# Estimates from a network trained on simulations for known or invented materials (not simulated directly)

ML-DFT (r2SCAN) predicts that SrIn3Y [P6122] has a Drude plasma energy ħΩ_p of 2.8 eV.
ML-DFT (r2SCAN) gives Sr3Mg4Zn2N6(20-1) surface [No. 12] a valence band maximum below the vacuum level of 2.9 eV.
ML-DFT (r2SCAN) gives amorphous SiO2/HfO2 with an oxide layer of 75% Sr and 25% Al (remark: a learned potential made the glass; this method failed a lab check; the HfO2 is largely crystalline) a ΔV_T of -0.89 V.
ML-DFT (r2SCAN) gives EuZrS3 [No. 62] (remark: without LO-TO splitting) a top zone-centre optical mode of 379 1/cm.